Surrogate-model predictions

{"compound": "In0.5Ga0.5As, with In and Ga in alternate (001) planes (the real alloy is mostly random)", "system": "nearest-neighbor pair of Sr substituting for In and substitutional Be on the Ga sublattice", "method": "ML-predicted HSE06", "remark": "shallow levels aren't counted", "transition level above valence band (0/-1) [eV]": 0.08}
{"compound": "rhombohedral LaAlO3", "space_group": "R-3c", "system": "Li_Al-Mg_La pair", "method": "ML-HSE06", "remark": "shallow levels aren't counted", "0/-1 thermodynamic level (from VBM) [eV]": 0.75}
{"compound": "MgO", "space_group": "Fm-3m", "system": "C_i defect paired with a single H interstitial at nearest-neighbour distance", "method": "ML-estimated HSE06", "remark": "shallow levels aren't counted", "transition level above valence band (-1/-3) [eV]": 6.29}
{"compound": "α-quartz SiO2", "space_group": "P3221", "system": "substitutional Mg on the Si sublattice paired with a Be atom at an interstitial site", "method": "ML-HSE06", "remark": "shallow levels aren't counted", "-1/-2 ionization level above the VBM [eV]": 6.65}
{"compound": "monoclinic ZrO2", "system": "Ga-on-O substitution next to W occupying one Zr site", "method": "ML-HSE06", "remark": "shallow levels aren't counted", "+3/+2 thermodynamic level (from VBM) [eV]": 2.33}
{"compound": "rutile SnO2", "space_group": "P42/mnm", "system": "Li on Sn's site next to Y on Sn's site", "method": "ML-estimated HSE06", "remark": "shallow levels aren't counted", "ε(-3/-4) referenced to the valence band edge [eV]": 2.69}
{"compound": "β-Si3N4", "system": "Be at a site normally held by Si and Si substituting for N on neighbouring sites", "method": "surrogate HSE06", "remark": "shallow levels aren't counted", "transition level above valence band (-1/-3) [eV]": 4.55}
{"compound": "zinc-blende GaAs", "space_group": "F-43m", "system": "Li interstitial beside a K interstitial", "method": "estimated HSE06", "remark": "shallow levels aren't counted", "E(+2/0) − E_VBM [eV]": 1.26}
{"compound": "β-Ga2O3", "space_group": "C2/m", "system": "C at an O site next to Mn on the Ga site", "method": "ML-predicted HSE06", "remark": "shallow levels aren't counted", "E(+4/+3) − E_VBM [eV]": 1.64}
{"compound": "beta-SiC", "system": "I-on-C substitution adjacent to Y substituting for C", "method": "ML-HSE06", "remark": "shallow levels aren't counted", "+2/+1 level relative to the VBM [eV]": 1.89}
{"compound": "hexagonal GaN", "system": "nearest-neighbor pair of interstitial Ga and I substituting for N", "method": "surrogate HSE06", "remark": "shallow levels aren't counted", "energy of the +5/+3 transition above the valence band top [eV]": 1.44}
{"compound": "monoclinic HfO2", "space_group": "P21/c", "system": "Hf_O-N_i complex", "method": "ML-predicted HSE06", "remark": "shallow levels aren't counted", "+3/+1 thermodynamic level (from VBM) [eV]": 3.03}
{"compound": "wurtzite ZnO", "system": "single Ge atom replacing Zn and the Na_i defect side by side", "method": "estimated HSE06", "remark": "shallow levels aren't counted", "(+3/+1) level measured from the valence band maximum [eV]": 1.9}
{"compound": "quartz-type GeO2", "system": "Br on O's site next to W on Ge's site", "method": "ML-HSE06", "remark": "shallow levels aren't counted", "+1/0 ionization level above the VBM [eV]": 4.8}
{"compound": "tetragonal SrTiO3", "space_group": "I4/mcm", "system": "Hf on Ti's site next to interstitial Co", "method": "ML-estimated HSE06", "remark": "shallow levels aren't counted", "thermodynamic +3/+2 level above the valence band [eV]": 0.96}
{"compound": "diamond cubic Si", "space_group": "Fd-3m", "system": "one N atom in an interstitial position next to an interstitial Na atom", "method": "estimated HSE06", "remark": "shallow levels aren't counted", "thermodynamic charge transition level (+1/0) from the valence band [eV]": 0.26}
{"compound": "HfZrO4", "space_group": "Pc", "system": "C replacing an O atom paired with Re on the Hf site, an ordered alloy", "method": "estimated HSE06", "remark": "shallow levels aren't counted", "transition level above valence band (+7/+5) [eV]": 2.16}
{"compound": "zinc-blende GaSb", "space_group": "F-43m", "system": "As_Sb substitution paired with an extra, interstitial H atom", "method": "ML-estimated HSE06", "remark": "shallow levels aren't counted", "+1/-1 level relative to the VBM [eV]": 0.51}
{"compound": "wurtzite AlN", "system": "B on Al's site next to interstitial Al", "method": "ML-HSE06", "remark": "shallow levels aren't counted", "ε(+2/+1) referenced to the valence band edge [eV]": 3.23}
{"compound": "h-BN", "space_group": "P63/mmc", "system": "1NN complex of one In atom in place of a host B atom with a single Fe atom replacing B", "method": "ML-predicted HSE06", "remark": "shallow levels aren't counted", "+1/0 level relative to the VBM [eV]": 0.92}
{"compound": "zinc-blende AlAs", "space_group": "F-43m", "system": "nearest-neighbor pair of a C_i interstitial and substitutional sulfur on the arsenic sublattice", "method": "ML-HSE06", "remark": "shallow levels aren't counted", "ε(+1/0) referenced to the valence band edge [eV]": 0.92}
{"compound": "sapphire (Al2O3)", "system": "nearest-neighbor pair of a Cr interstitial and a vacant O site", "method": "surrogate HSE06", "remark": "shallow levels aren't counted", "+2/+1 level relative to the VBM [eV]": 3.7}
{"compound": "C", "space_group": "Fd-3m", "system": "Be_i-Fe_i complex", "method": "ML-predicted HSE06", "remark": "shallow levels aren't counted", "transition level for +1/0 relative to the VBM [eV]": 3.62}
{"compound": "zinc-blende SiGe", "space_group": "F-43m", "system": "Sn replacing a Ge atom next to a vacancy on the Si site, an ordered alloy", "method": "ML-estimated HSE06", "remark": "shallow levels aren't counted", "ε(-1/-2) referenced to the valence band edge [eV]": 0.81}
{"compound": "bulk 2H-WS2", "system": "Ti_W substitution next to an extra, interstitial H atom", "method": "estimated HSE06", "remark": "shallow levels aren't counted", "0/-1 charge-state transition energy above the VBM [eV]": 0.12}
{"compound": "crystalline InGaZnO4, with Ga and Zn ordered in rows", "system": "Ti_Ga-Mn_i pair", "method": "ML-predicted HSE06", "remark": "shallow levels aren't counted", "transition level for +4/+3 relative to the VBM [eV]": 0.72}
{"compound": "hafnon, HfSiO4", "system": "one Re atom in place of a host Si atom with Ga occupying one Si site as its nearest neighbour", "method": "ML-predicted HSE06", "remark": "shallow levels aren't counted", "transition level above valence band (+1/0) [eV]": 3.15}
{"compound": "germanium", "system": "vacancy of Ge next to interstitial Cu", "method": "estimated HSE06", "remark": "shallow levels aren't counted", "thermodynamic charge transition level (-2/-3) from the valence band [eV]": 0.54}
{"compound": "orthorhombic Si2N2O", "system": "Li at a site normally held by Si as a nearest neighbour of one Mn atom in an interstitial position", "method": "ML-predicted HSE06", "remark": "shallow levels aren't counted", "ε(+2/+1) above the valence band maximum [eV]": 0.86}
{"compound": "anatase TiO2", "system": "K substituting for Ti and Sb on the Ti sublattice side by side", "method": "ML-estimated HSE06", "remark": "shallow levels aren't counted", "E(0/-2) − E_VBM [eV]": 1.66}
{"compound": "bixbyite In2O3", "space_group": "Ia-3", "system": "C_O-Se_O pair", "method": "surrogate HSE06", "remark": "shallow levels aren't counted", "thermodynamic charge transition level (+4/+2) from the valence band [eV]": 2.05}